Machine-learning estimates, not calculations

Calculations on the cubic SrTl(111)/cubic SrPd2(111) interface with ML-r2SCAN+rVV10 yield a work of separation of 1.91 J/m2.
Calculations on Pm-3m MgAg(110) on Pm-3m Ca3PN(110) with ML-r2SCAN+rVV10 (remark: this method failed a lab check: work of separation) yield a work of separation of 0.96 J/m2.
With ML-r2SCAN+rVV10, we obtain for the rhombohedral RbSmSe2(0001)/cubic PbSe(100) interface a work of separation of 0.23 J/m2.
Calculations on the rhombohedral Ti5Al2C3(0001)/anti-ThCr2Si2-type La2BiO2(101) interface with ML-r2SCAN+rVV10 yield a work of separation of 2.44 J/m2.
Calculations on the α-V2C(010)/cubic Na2S(110) interface with ML-r2SCAN+rVV10 (remark: this method failed a lab check: work of separation) yield a work of separation of 1.44 J/m2.
Calculations on Pm-3m TmAu(110) on P42/mnm IrO2(110) with ML-r2SCAN+rVV10 yield a work of separation of 4 J/m2.
With ML-r2SCAN+rVV10, we obtain for the α-Ti3SiC2(0001)/cubic InP(111)A interface (remark: this method failed a lab check: work of separation) a work of separation of 3.29 J/m2.
With ML-r2SCAN+rVV10, we obtain for P-62m Pd2Ge(11-21) on I-42d AgGaTe2(110) (remark: this method failed a lab check: work of separation) a work of separation of 1.07 J/m2.
With ML-r2SCAN+rVV10, we obtain for the tetragonal Ti2N(111)/perovskite CaSnO3(100) interface (remark: this method failed a lab check: work of separation) a work of separation of 3.97 J/m2.
With ML-r2SCAN+rVV10, we obtain for Cmc21 Cs2Se3(010) on R-3m SrCN2(01-12) a work of separation of 0.26 J/m2.
Calculations on Be(0001) on a LiGaO2(010) substrate with ML-r2SCAN+rVV10 (remark: this method failed a lab check: a work of adhesion's change between two substrates) yield a work of separation of 1.61 J/m2.
With ML-r2SCAN+rVV10, we obtain for the C40 NbGe2(10-10)/cubic YPt3(100) interface a work of separation of 3.85 J/m2.
Calculations on the hexagonal Sr(10-11)/cubic Ir(100) interface with ML-r2SCAN+rVV10 yield a work of separation of 3.21 J/m2.
With ML-r2SCAN+rVV10, we obtain for R-3m SrSn2As2(0001) on Pm-3m FeNi3(111) a work of separation of 1.75 J/m2.
With ML-r2SCAN+rVV10, we obtain for Al(111) on a Zr-terminated CaZrO3(010) substrate (remark: this method failed a lab check: a work of adhesion's change between two substrates) a work of separation of 1.3 J/m2.
Calculations on P63/mmc NiSb(10-10) on Fm-3m MnO(100) with ML-r2SCAN+rVV10 (remark: this method failed a lab check: work of separation) yield a work of separation of 0.72 J/m2.